Surrogate-model predictions for materials that may not exist (not first-principles results):

With ML-r²SCAN+rVV10, we obtain for SrAgSbSe3 in P21/m a shear modulus μ of 21 GPa. Calculations on a BaB2Se6 (001)/RbTbS2 (0001) stack with ML-r²SCAN+rVV10 (remark: this method failed a lab check) yield a work of separation per unit area of 0.2 J m-2. With ML-r²SCAN, quasi-harmonic to first order, we obtain for ScMoN2 in P63/mmc, No. 194 an average linear CTE at 300 K (r2SCAN) of 7 ppm/°C. With ML-r2SCAN, we obtain for TiCrSiIr in F-43m, No. 216 a formation energy of -0.6 eV/atom. Calculations on WRh3 on a 6H-SiC (000-1) substrate with ML-r²SCAN with HSE06 band edges (remark: this method failed a lab check) yield an n-type Schottky barrier of 1.0 eV. With ML-HSE06, we obtain for Cu6Zn3As4P12 in R3, No. 146 a high-frequency dielectric constant of 12. Calculations on Cu5HgF13 in P-6m2, No. 187 with ML-r2SCAN yield an estimated band gap E_g of 0.0 eV. Calculations on P63/mcm Sc5Ge3(10-11) on P212121 BaSiO3(001) with ML-r²SCAN+rVV10 with HSE06 band edges (remark: this method failed a lab check) yield an n-type Schottky barrier of 0.9 eV.